Surrogate-model predictions

zinc-blende CdTe, nearest-neighbor pair of C replacing a Te atom and Ag on the Cd site by ML-predicted HSE06 (remark: shallow levels aren't counted) -> +1/-1 ionization level above the VBM 0.27 eV
wurtzite AlN, complex of Li in place of one Al atom and Sn substituting for Al by ML-estimated HSE06 (remark: shallow levels aren't counted) -> transition level for +1/0 relative to the VBM 0.67 eV